compound, method, interfacial dipole shift [eV]
Fm-3m CaF₂(110) with a Pnnm FeSe₂(101) overlayer, ML-r2SCAN+rVV10, 0.33